hexagonal La₂CuZnSi₂ [P6̄m2, #187] | ML-DFT (r2SCAN) | magnetic moment: 0.022 μB per atom
tetragonal Pd₂AuAl₇ [P4̄m2, #115] | ML-DFT (r2SCAN) | lowest plasmon: 13.7 eV
orthorhombic HfAuPdCu [Pmmm, #47] | ML-DFT (r2SCAN) | states at the Fermi level: 0.434 per eV per atom
rhombohedral Ba₄MnTi₃(BO₃)₈ [R3̄c, #167] | ML-r2SCAN+rVV10 | elastic constant (C13): 60 GPa
hexagonal Mn₃AlGa₂Bi₂As₃ [P6̄, #174] | ML-r2SCAN+rVV10 | reflectance (650 nm): 53.7 %
rhombohedral Ba₂CaCo₂O₆ [R3̄m, #166] | ML-r2SCAN+U shifted to the HSE06 gap | predicted onset above band gap: 0.102 eV
tetragonal NiRhPd [I4mm, #107] | ML-DFT (r2SCAN) | highest plasma frequency: 6.85 eV
tetragonal Ac₂Au₄SnGe₃ [P4̄m2, #115] | ML-DFT (r2SCAN) | resistivity times mean free path along worst axis: 29.8 ×10⁻¹⁶ Ω m²
tetragonal Mg₅NiPd₄ [P4/mmm, #123] | ML-DFT (r2SCAN) | permittivity at 633 nm (ε1): -9.3
triclinic LiVRuOF₈ [P1̄, #2] | ML-DFT (r2SCAN) | predicted least direct gap slope with log volume: 0.10 eV
orthorhombic Na₂FeSi₁₇ [Imma, #74] | ML-hybrid DFT (HSE06) | volume: 18.3 Å³ per atom
rhombohedral BaLaAsS [R3m, #160] | ML-r2SCAN+rVV10 shifted to the HSE06 gap | refractive index at 589 nm (along c): 3.02
hexagonal Rb₆SrSe₄ [P6₃mc, #186] | ML-hybrid DFT (HSE06) | predicted band gap with spin-orbit coupling: 2.65 eV
tetragonal Li₂MnCl₄ [I4̄2m, #121] | ML-r2SCAN+U+rVV10 | Curie Weiss temperature: -10 K
monoclinic BaWO₂F₄ [P2/c, #13] | ML-DFT (r2SCAN) | hole mass (along c): 4.8 m_e
tetragonal SrMn₂AsP [I4mm, #107] | ML-DFT (r2SCAN) | widest phonon gap: 17 cm-1
tetragonal PuIr₂Si₂ [I4/mmm, #139] | ML-DFT (r2SCAN) | lowest plasmon: 17.9 eV
Zn3Mn4Ge3O12Se [P-43n] | ML-r2SCAN+U and HSE06 | size of hydrostatic d: 0.00 pC/N
tetragonal Sr₅Al₂Bi [I4/mcm, #140] | ML-DFT (r2SCAN) | mean sound speed: 2.26 km/s
triclinic ZnInAlTe₂Se₂ [P1, #1] | ML-r2SCAN+rVV10 | hydrostatic bulk modulus: 37 GPa
orthorhombic Y₂Ni₄Al₃ [Cmce, #64] | ML-DFT (r2SCAN) | rms Fermi velocity: 3.26 ×10⁵ m/s
Zr2O(PO4)2 [C2/m] | ML-DFT (r2SCAN) | refractive index: 1.80
triclinic NaP₃ [P1, #1] | ML-DFT (r2SCAN) | density: 2.04 g/cm³
monoclinic BaLaBO₄ [P2₁/m, #11] | ML-DFT (r2SCAN) | total infrared intensity: 5648 km/mol